A fitted model's guesses for real and hypothetical materials (not calculations).

NaYW2O8 (space group C2/m), (010) surface by ML-r²SCAN → tensile surface stress averaged over directions 0.16 N/m
CePtIn4 (space group Cmcm), (001) surface by ML-r²SCAN → tensile surface stress averaged over directions 1.10 N/m
Sr₁₃Al₆Ti₈O (space group C2/m), (010) surface plane by ML-r²SCAN → tensile surface stress averaged over directions 0.40 N/m
AlCo₂B₂N (space group I4/mmm), (101) surface plane by ML-r²SCAN → tensile surface stress averaged over directions 1.25 N/m